# Predictions of a model fitted to DFT for materials that may not exist

Calculations on Ni3Zn22 (C2/m, no. 12) with ML-r²SCAN yield an interband contribution to ε_2 at 1.25 eV of 40.0. With ML-r²SCAN, we obtain for Y6ZrRu2F15 (P3m1) an interband contribution to ε_2 at 1.25 eV of 0.513.